Values estimated by a neural network for real and hypothetical materials:

formula; space group; system; method; remark; (0/-) thermodynamic transition level above the valence band edge [eV]
Ti2Sn2Te3O3; P-1; Ti on Sn's site; ML-r2SCAN+rVV10 with HSE06 band edges; further charges may be stable; 0.45
Mn₂InSbO₆; No. 146; O monovacancy (VO); ML-HSE06 hybrid DFT; further charges may be stable; 2.71
Ba₃Nb₂O₂(PO₄)₄; No. 2; Br substitutional on O (BrO); ML-HSE06 hybrid DFT; further charges may be stable; 4.40
ZnInGaO₄; No. 63; Li substitutional on Zn (LiZn); ML-r2SCAN with HSE06 band edges; further charges may be stable; 1.22
ZnBeSe₂; No. 31; Zn antisite on the Se site (ZnSe); ML-DD-RSH-CAM; further charges may be stable; 2.72
GaAlN₂; No. 156; Mg substitutional on Ga (MgGa); ML-r2SCAN with HSE06 band edges; further charges may be stable; 0.67
SbO(PO4); P4/n; Ti on Sb's site; ML-r2SCAN+rVV10 with HSE06 band edges; further charges may be stable; 1.52
ZrF4; P21/c; O on F's site; ML-r2SCAN with HSE06 band edges; further charges may be stable; 3.53
CuZn₂AlSe₄; No. 82; Al antisite on the Zn site (AlZn); ML-r2SCAN+rVV10 with HSE06 band edges; further charges may be stable; 2.35
Zn₄TeSe₃; No. 215; Sb substitutional on Te (SbTe); ML-r2SCAN+rVV10 with HSE06 band edges; further charges may be stable; 0.66
BaLa₂ZnO₅; No. 140; Cr substitutional on Zn (CrZn); ML-r2SCAN with HSE06 band edges; further charges may be stable; 3.94
Zr₂FeNiSb₂; No. 122; Sb antisite on the Ni site (SbNi); ML-r2SCAN with HSE06 band edges; further charges may be stable; 1.10
Zn5SeS4; I-4m2; Fe on Zn's site; ML-r2SCAN with HSE06 band edges; further charges may be stable; 2.86
GaS; No. 215; Al substitutional on S (AlS); ML-r2SCAN+rVV10 with HSE06 band edges; further charges may be stable; 1.21
La₂Ti₂SiO₉; No. 12; Tm substitutional on La (TmLa); ML-r2SCAN with HSE06 band edges; "further charges may be stable; 4f levels left out"; 4.33
pyrochlore Lu₂Sn₂O₇; -; N substitutional on O (NO); ML-HSE06 hybrid DFT; further charges may be stable; 1.90
double perovskite La₂MgPtO₆; -; Tb substitutional on La (TbLa); ML-r2SCAN with HSE06 band edges; "further charges may be stable; 4f levels left out"; 3.37
MgIn₄As₄Se; No. 160; Mg antisite on the In site (MgIn); ML-HSE06 hybrid DFT; further charges may be stable; 0.05
LaBiZnO₄; No. 29; interstitial H (Hᵢ); ML-r2SCAN with HSE06 band edges; further charges may be stable; 2.69
HfS₂; No. 166; interstitial H (Hᵢ); ML-HSE06 hybrid DFT; further charges may be stable; 1.76
Al₂InGePSe₇; No. 1; N substitutional on Se (NSe); ML-r2SCAN+rVV10 with HSE06 band edges; further charges may be stable; 0.45
YSeF; P21/m; S on F's site; ML-r2SCAN with HSE06 band edges; further charges may be stable; 0.89
CaZn₂As₂; No. 164; Li substitutional on Zn (LiZn); ML-HSE06 hybrid DFT; further charges may be stable; 0.02
Na₂NbTlSe₂S₂; No. 141; Tl monovacancy (VTl); ML-r2SCAN+rVV10 with HSE06 band edges; further charges may be stable; 0.32
Ge₃Si₁₃; No. 1; Si monovacancy (VSi); ML-r2SCAN with HSE06 band edges; further charges may be stable; 0.63
GeTe₂; No. 43; Te monovacancy (VTe); ML-HSE06 hybrid DFT; further charges may be stable; 0.92
SnSb₂Te₄; No. 166; Sb monovacancy (VSb); ML-HSE06 hybrid DFT; further charges may be stable; 0.00
ZnGeP₂; No. 122; O substitutional on P (OP); ML-r2SCAN with HSE06 band edges; further charges may be stable; 0.95
HgAlAsSe; No. 160; C substitutional on As (CAs); ML-r2SCAN+rVV10 with HSE06 band edges; further charges may be stable; 0.01
GaSb; No. 216; Ge substitutional on Sb (GeSb); ML-r2SCAN+rVV10 with HSE06 band edges; further charges may be stable; 0.00
Ca₅Tl₆O₁₄; No. 14; Tl antisite on the Ca site (TlCa); ML-DD-RSH-CAM; further charges may be stable; 2.53
In₂GePtWO₆; No. 4; W antisite on the Pt site (WPt); ML-DD-RSH-CAM; further charges may be stable; 1.36